Compound & Space group & Functional & Result \\
\hline
Ba$_3$MgSb$_2$O$_9$ & P$\bar{3}$m1 & ML-DFT (r2SCAN) & electron mass (along c) 0.3 m_e \\
VRu$_3$P$_3$ & Pmmn & ML-r2SCAN+rVV10 & net moment 0.00 μB per atom \\
ordered Cd$_{0.75}$Mg$_{0.25}$O & Pmn2$_1$ & ML-DFT (r2SCAN) & largest longitudinal e 1.4 C/m² \\
InGaP (In content 50%)/MgSe heterojunction, strained to GaAs (001) & - & ML-HSE06 with spin–orbit coupling & predicted second layer's gap 3.2 eV \\